Note: every value here is a machine-learned estimate of the named method's result; none was calculated or measured. Some random noise has been added.

Evaluating the interfacial work of separation for Tl(0001) on B-terminated CuAl2-type W2B(001) with an amount of Si equivalent to 1/3 ML where the two meet (remark: not checked against measurements) with surrogate DFT-r2SCAN gives about 1.1 J/m^2.
Using surrogate DFT-HSE06, we find that the interstitial-to-cluster binding energy for the vacancy-dopant cluster Ga3V in diamond-cubic germanium (Fd-3m) after capturing interstitial Cu (remark: all defects neutral) is 2.5 eV.
If surrogate DFT-HSE06 is used for substitutional silver on the silicon site neighboring a platinum interstitial (Ag_Si–Ptᵢ) in 4H-silicon carbide (P6₃mc), the resulting binding energy (positive if they attract) (between neutral defects) is 3.9 eV.
The surrogate DFT-r2SCAN bulk-to-interface transfer energy (dopant energy at the best interface site minus that in the semiconductor) for the In-on-Si substitution at the interface of Si(100) with an overlayer of Y2In (remark: an idealized interface) is -1.5 eV.
For reference, the surrogate DFT-r2SCAN relaxed work of separation (impurity left on the energetically preferred surface) for the Mg(0001)/calcium hexaboride-type LaB6(111) interface after the addition of B at a coverage of 0.31 ML (remark: not checked against measurements) is about 1.44 J/m^2.
Question: For a C–O defect pair (C_i–O_i) in 4H-CSi, what is the Eb for neutral defects (isolated defects minus complex) in surrogate DFT-HSE06? Answer: 1.9 eV.
Within the surrogate DFT-HSE06 approximation, the interstitial trapping energy (energy before capture minus energy after, neutral charge states throughout) for a dopant-vacancy complex of composition S4V in α-Ge with interstitial O attached takes the value 1.5 eV.
With the surrogate DFT-r2SCAN functional, the separation energy per unit area (after relaxation, impurity kept on the side that minimizes the energy) for NiAl(110) on VSi-terminated A15-type V3Si(001) with 3.1 atoms/nm² of F where the two meet (remark: not checked against measurements) works out to 1.47 J/m^2.
Turning to the Ca–Sr complex (Ca_Si–Sr_Si) in diamond cubic Si (Fd-3m), the surrogate DFT-HSE06 binding energy of the complex for neutral defects (positive if bound) amounts to 2.4 eV.
For the complex formed by a Te atom occupying an O lattice site and the Nb interstitial in zircon-type HfSiO₄, surrogate DFT-HSE06 gives the association energy (neutral pair from neutral constituents, isolated defects minus complex) as 1.0 eV.
Within the surrogate DFT-r2SCAN approximation, the segregation energy (energy change on moving the dopant from inside the semiconductor to its most stable interface site) for a substitutional P atom at an interface site in the YPt2 (relaxed from COD 2310882)/Si(110) stack (remark: an idealized interface) takes the value -1.4 eV.
